Rough figures, taken from calculations and perturbed at random.

With exchange and correlation described by approximate HSE06, the metastable (0/+) CTL below the CBM for interstitial H next to interstitial H in ZrSiO4 (I41/amd) is about 4.4 eV.
The table lists the approximate HSE06 + spin-orbit coupling conduction band lineup (second layer measured from the first layer) for a Si0.3125Ge0.6875/Ge heterostructure on a (001) Si substrate as about 0.3 eV.
As for a vacancy of Si next to interstitial O in 4H-SiC (P63mc) (remark: v_Si–O_i(0) can rearrange into a lower defect; v_Si–O_i can rearrange into a lower defect), the (0/+) CTL above the VBM with approximate r2SCAN comes out at about 0.1 eV.
The approximate r2SCAN prediction for the pair binding energy (Ge_Al′ + Zr_Al× ⇌ (Ge_Al–Zr_Al)′, positive means attraction) of a Ge_Al-Zr_Al pair in α-Al2O3 is 1.0 eV.
Checked the approximate HSE06 + spin-orbit coupling valence band lineup (first layer measured from the second layer) for an In0.9375Al0.0625P/In0.8125Ga0.1875As0.5P0.5 heterostructure on a (001) InP substrate and got about -0.10 eV.
Turning to monolayer SnSe2 stacked on monolayer ZrNBr, the approximate r²SCAN+rVV10 with HSE06 band edges conduction band lineup (top layer measured from the bottom layer) amounts to about -0.78 eV.
